These calculated values have been blurred a little, so none is exact

crystal  space group  case  theory  remark  result
diamond cubic Si  Fd-3m  As–N defect pair (As<sub>Si</sub>–N<sub>Si</sub>)  approximate HSE06 hybrid DFT  -  E<sub>b</sub> (E<sub>F</sub> at midgap, positive if bound) 1.17 eV
monoclinic HfO2  P21/c  Ca on Hf's site next to Lu on Hf's site  approximate HSE06 hybrid DFT  the host may rearrange around Ca_Hf–Lu_Hf(+2); the host may rearrange around Ca_Hf(0)  E<sub>b</sub> (Ca<sub>Hf</sub><sup>0</sup> + Lu<sub>Hf</sub><sup>+</sup> + h⁺ ⇌ (Ca<sub>Hf</sub>–Lu<sub>Hf</sub>)<sup>2+</sup>, positive if bound) 0.38 eV
4H-SiC  P63mc  vanadium (V, which isn't a vacancy) on Si's site next to interstitial C  approximate HSE06 hybrid DFT  -  E<sub>b</sub> (vanadium<sub>Si</sub><sup>+</sup> + C<sub>i</sub><sup>+</sup> ⇌ (vanadium<sub>Si</sub>–C<sub>i</sub>)<sup>2+</sup>, positive if bound) 1.7 eV
hexagonal GaN  -  C–F defect pair (C<sub>N</sub>–F<sub>i</sub>)  approximate HSE06 hybrid DFT  C_N–F_i(+1) can rearrange into a lower defect; the host may rearrange around C_N–F_i(+1); C_N–F_i can rearrange into a lower defect; F_i can rearrange into a lower defect  E<sub>b</sub> (C<sub>N</sub><sup>0</sup> + F<sub>i</sub><sup>+</sup> ⇌ (C<sub>N</sub>–F<sub>i</sub>)<sup>+</sup>, positive if bound) 2.15 eV